Rough figures, taken from calculations and perturbed at random

approximate HSE06 hybrid DFT gives the Al-Nb pair (AlHf–NbHf) in monoclinic hafnium oxide in P21/c a binding energy (positive if they attract) (Al_Hf(0) + Nb_Hf(+1) → Al_Hf–Nb_Hf(+1)) of -0.02 eV.
approximate HSE06 hybrid DFT predicts that the Ag-In pair (AgCd–InCd) in sphalerite-type cadmium telluride has a binding energy (positive if they attract) (between neutral defects) of 1.53 eV.
approximate HSE06 hybrid DFT predicts that the La-N pair (LaZr–NO) in HfZrO4 (HZO) in Pc (long-range-ordered alloy) has a binding energy (positive if they attract) (La_Zr(-1) + N_O(+2) → La_Zr–N_O(+1)) of 0.73 eV.
approximate HSE06 hybrid DFT predicts that the La-vacancy pair (LaZr–VO) in baddeleyite (zirconia) has a transition level above valence band (+2/+1) of 0.1 eV.
approximate HSE06 hybrid DFT gives the Ge-Co pair (Ge(Si)–Co(i)) in diamond cubic silicon in Fd-3m (remark: at or just beyond a band edge in HSE06) a transition level above valence band (+1/0) of 1.05 eV.
approximate HSE06 hybrid DFT predicts that Li on Al's site next to S on N's site in wurtzite AlN in P63mc has a binding energy (positive if they attract) (Li_Al(-1) + S_N(+1) → Li_Al–S_N(0)) of 1 eV.
approximate HSE06 hybrid DFT gives the F-F pair (F(N)–F(i)) in hexagonal gallium nitride (remark: F_i can rearrange into a lower defect) a binding energy (positive if they attract) (between neutral defects) of 4.7 eV.
approximate HSE06 hybrid DFT predicts that the Ti-vacancy pair (TiHf–VSi) in HfSiO4 (hafnium silicate) in I41/amd (remark: Ti_Hf–v_Si can rearrange into a lower defect) has a transition level above valence band (-1/-3) of 3.28 eV.
approximate HSE06 hybrid DFT predicts that the Zn-vacancy pair (ZnIn–VIn) in c-indium oxide has a binding energy (positive if they attract) (Zn_In(-1) + v_In(0) → Zn_In–v_In(-1)) of 0.23 eV.
approximate HSE06 hybrid DFT predicts that the Te-vacancy pair (TeAs–VAs) in zincblende gallium arsenide (remark: the host may rearrange around Te_As–v_As(0); Te_As–v_As can rearrange into a lower defect; v_As can rearrange into a lower defect) has a binding energy (positive if they attract) (between neutral defects) of 1.02 eV.
approximate r2SCAN meta-GGA predicts that diffusion of interstitial N in α-quartz germanium dioxide in P3121 (triply positive) has a migration barrier (along [0 0 1]) of 1.19 eV.
approximate HSE06 hybrid DFT gives the Ag-Na pair (AgZn–NaZn) in cubic zinc sulfide a transition level above valence band (0/-1) of 0.56 eV.